Estimated by a model fitted to DFT

estimated r2SCAN+rVV10 run on LaH2 (111) [Fm-3m] on top of YCuS2 (001) [Pnma] (remark: this method failed a lab check: work of separation) finished: work of separation = 0.93 J/m²